Surrogate-model predictions

{"formula": "tetragonal ZrO2", "case": "vacancy-mediated Re diffusion on the Zr sublattice, q = -1", "xc": "ML-HSE06 hybrid DFT", "migration barrier [eV]": 3.36}
{"formula": "zinc selenide ZnSe", "case": "Y hopping between interstitial positions, q = +3", "xc": "surrogate HSE06 hybrid DFT", "migration barrier [eV]": 1.43}
{"formula": "rutile TiO2", "case": "Cr hopping between interstitial positions, q = +6", "xc": "ML-estimated r2SCAN meta-GGA", "migration barrier [eV]": 0.91}
{"formula": "zircon-type HfSiO4", "case": "Au hopping between interstitial positions, q = +3", "xc": "surrogate r2SCAN meta-GGA", "migration barrier [eV]": 0.9}
{"formula": "monoclinic HfO2", "case": "Te hopping between interstitial positions, q = 0", "xc": "ML-estimated r2SCAN meta-GGA", "migration barrier [eV]": 1.99}
{"formula": "Si", "case": "Ag hopping between interstitial positions, q = 0", "xc": "ML-predicted HSE06 hybrid DFT", "migration barrier [eV]": 0.4}
{"formula": "WC-type TaN", "case": "vacancy-mediated As diffusion on the Ta sublattice", "xc": "estimated r2SCAN meta-GGA", "migration barrier [eV]": 3.26}
{"formula": "SrTiO3", "sg": "I4/mcm", "case": "W migration by the interstitial mechanism, tetragonal, charge +3", "xc": "estimated HSE06 hybrid DFT", "migration barrier [eV]": 2.77}
{"formula": "zinc-blende ZnS", "case": "Br hopping between interstitial positions, q = +1", "xc": "ML-estimated HSE06 hybrid DFT", "migration barrier [eV]": 0.73}
{"formula": "Ag", "sg": "Fm-3m", "case": "Cr migration by the vacancy mechanism, fcc, on Ag's site, paired with a vacancy of Ag", "xc": "surrogate r2SCAN meta-GGA", "migration barrier [eV]": 0.57}
{"formula": "magnesium oxide MgO", "case": "vacancy-mediated Re diffusion on the Mg sublattice, q = -1", "xc": "ML-predicted r2SCAN meta-GGA", "migration barrier [eV]": 3.01}
{"formula": "ordered ferroelectric Hf0.5Zr0.5O2", "case": "Cu hopping between interstitial positions, q = 0", "xc": "estimated HSE06 hybrid DFT", "migration barrier [eV]": 1.22}